Output of a DFT surrogate for possibly hypothetical materials (not calculations)

[ML-r2SCAN] Ru on ZnSe(001): interface energy = 1.9 J/m²
[ML-r2SCAN] ScCo on InAlP2(110): interface energy = -0.4 J/m²
[ML-r2SCAN] RhO2/InGaAs2(001) metal-semiconductor junction: interface energy = -2.1 J/m²
[ML-r2SCAN] ErBi on InGaP2(001): interface energy = -0.2 J/m²
[ML-r2SCAN] NbPd3 on GaSb(110): interface energy = 0.2 J/m²
[ML-r2SCAN] MgAu/Ga2AsP(001) metal-semiconductor junction: interface energy = 0.7 J/m²
[ML-r2SCAN] Y2Au/ZnO(000-1) metal-semiconductor junction: interface energy = -6.0 J/m²
[ML-r2SCAN] Mo2B/Si(100) metal-semiconductor junction: interface energy = 1.3 J/m²
[ML-r2SCAN] TaSi2 on BeTe(110): interface energy = 1.7 J/m²
[ML-r2SCAN] Ti2Pd3/InGaP2(001) metal-semiconductor junction: interface energy = 0.0 J/m²
[ML-r2SCAN] Ag3Sb on AlGaN2(0001): interface energy = 1.4 J/m²
[ML-r2SCAN] Ir/AlSb(001) metal-semiconductor junction: interface energy = -0.3 J/m²
[ML-r2SCAN] NbN on In2AsP(001): interface energy = 0.5 J/m²
[ML-r2SCAN] TiAl2 on AlGaSb2(110): interface energy = 1.2 J/m²
[ML-r2SCAN] PdTe/AlN(10-10) metal-semiconductor junction: interface energy = 2.0 J/m²
[ML-r2SCAN] LaIr2/ZnSe(110) metal-semiconductor junction: interface energy = -0.2 J/m²
[ML-r2SCAN] NbB2/Si(110) metal-semiconductor junction, with Pt segregated at the interface: interface energy = 0.6 J/m²
[ML-r2SCAN] TiRu/GaP(100) metal-semiconductor junction: interface energy = 1.0 J/m²
[ML-r2SCAN] YPb2/SiGe(110) metal-semiconductor junction: interface energy = 0.3 J/m²
[ML-r2SCAN] Li/ZnTe(110) metal-semiconductor junction: interface energy = -3.7 J/m²
[ML-r2SCAN] Ag3Sn/6H-SiC(0001) metal-semiconductor junction: interface energy = 1.8 J/m²
[ML-r2SCAN] LaCu2/6H-SiC(000-1) metal-semiconductor junction: interface energy = 1.3 J/m²
[ML-r2SCAN] AuPb2/GaN(0001) metal-semiconductor junction: interface energy = 1.5 J/m²
[ML-r2SCAN] SnP3/Si(100) metal-semiconductor junction: interface energy = 0.6 J/m²
[ML-r2SCAN] YAs/InGaP2(001) metal-semiconductor junction: interface energy = 0.2 J/m²
[ML-r2SCAN] Nb3Pb/6H-SiC(0001) metal-semiconductor junction: interface energy = 1.5 J/m²
[ML-r2SCAN] YPt3/ZnTe(001) metal-semiconductor junction: interface energy = 0.3 J/m²
[ML-r2SCAN] YTe/Ge(111) metal-semiconductor junction: interface energy = 0.0 J/m²
[ML-r2SCAN] Y3Si5/6H-SiC(0001) metal-semiconductor junction: interface energy = 1.7 J/m²
[ML-r2SCAN] PtTe2 on 6H-SiC(0001): interface energy = 1.1 J/m²
[ML-r2SCAN] TiC/ZnSe(110) metal-semiconductor junction: interface energy = 0.4 J/m²
[ML-r2SCAN] Nb3Ga/InP(110) metal-semiconductor junction: interface energy = 0.1 J/m²